YGaO3 (Pnma), (010) surface / ML-DFT-r2SCAN / IP 6.44 eV
monoclinic BeGdKF<sub>6</sub> (P2<sub>1</sub>/m) / ML-DFT-r2SCAN / electron effective mass m* 48 m₀